Pm-3m LaMg(110) on P212121 As2O5(100); ML-r2SCAN+rVV10 with HSE06 band edges (remark: this method failed a lab check); n-type Schottky barrier height: -0.10 eV
NaLiBiSbSe₄ [P-1]; ML-r2SCAN+rVV10; formation enthalpy: -0.77 eV atom⁻¹